# Output of a DFT surrogate for real and hypothetical materials (not calculations)

Task: estimate the ML-r²SCAN+rVV10 result for non-crystalline 78.8SiO2·17Na2O·4.2B2O3 (remark: a learned potential made the glass).
Answer: energy of formation ΔEf -2.80 eV/atom